Values estimated by a neural network for known or invented materials.

When a neutral gold-site vacancy (V<sub>Au</sub>) in AuCu<sub>2</sub>GaSc<sub>4</sub> in #166 (Au-rich regime) is calculated with ML-DFT-r2SCAN, the formation energy is 2.56 eV.